Machine-learning estimates (not first-principles results)

crystal & theory & remark & ideal work of separation (W$_{sep}$) [J/m²] \\
\hline
NaBr(100) (Fm$\bar{3}$m) with a Ba$_4$As$_2$O(001) (I4/mmm) overlayer & ML-r2SCAN+rVV10 & this method failed a lab check & 0.45 \\
R-3m PtCoO2(0001) on Cmce BaSiN2(010) & ML-r2SCAN+rVV10 & this method failed a lab check & 1.46 \\
P42/mnm RuO2(100) on P42/nmc ZrO2(001) & ML-r2SCAN+rVV10 & this method failed a lab check & 2.14 \\
Ge$_2$As$_2$Te$_5$(0001) (P$\bar{3}$m1) with a Pt(111) (Fm$\bar{3}$m) overlayer & ML-r2SCAN+rVV10 & this method failed a lab check & 1.71 \\
ScPt(110) (Pm$\bar{3}$m) with a Ru(10$\bar{1}$0) (P6$_3$/mmc) overlayer & ML-r2SCAN+rVV10 & this method failed a lab check & 3.91 \\
P213 CoSi(110) on Pm-3m YB6(111) & ML-r2SCAN+rVV10 & this method failed a lab check & 2.11 \\
In$_2$Si$_2$O$_7$(010) (C2/m) with an Au(100) (Fm$\bar{3}$m) overlayer & ML-r2SCAN+rVV10 & this method failed a lab check & 1.14 \\
RuGa$_2$(010) (Fddd) with a TbAs(100) (Fm$\bar{3}$m) overlayer & ML-r2SCAN+rVV10 & this method failed a lab check & 1.76 \\
Pnnm CuSe2(010) on Fm-3m MgO(100), fit 2 & ML-r2SCAN+rVV10 & this method failed a lab check & 0.39 \\
Nb$_2$C(100) (Pnma) with a TiW(110) (Fd$\bar{3}$m) [bcc (110)] overlayer & ML-r2SCAN+rVV10 & this method failed a lab check & 4.36 \\
ZnS(100) (F$\bar{4}$3m) with an InGaP$_2$(001) (P$\bar{4}$m2) [zincblende (100)] overlayer & ML-r2SCAN+rVV10 & this method failed a lab check & 1.92 \\
AlWO$_4$(20$\bar{1}$) (C2/m) with a ZnSb(010) (Pbca) overlayer & ML-r2SCAN+rVV10 & this method failed a lab check & 0.63 \\
KCl(100) (Fm$\bar{3}$m) with a Ca$_3$PN(110) (Pm$\bar{3}$m) overlayer & ML-r2SCAN+rVV10 & this method failed a lab check & 0.42 \\
V$_3$S(110) (I$\bar{4}$2m) with a MgO(100) (Fm$\bar{3}$m) overlayer & ML-r2SCAN+rVV10 & this method failed a lab check & 1.29 \\
PbTiO$_3$(100) (P4mm) with a Ga$_2$O$_3$(100) (C2/m) overlayer & ML-r2SCAN+rVV10 & this method failed a lab check & 1.81 \\
Ba$_3$In$_2$O$_6$(001) (I4/mmm) with a Co$_2$MnAl(111) (Fm$\bar{3}$m) overlayer & ML-r2SCAN+rVV10 & this method failed a lab check & 1.88 \\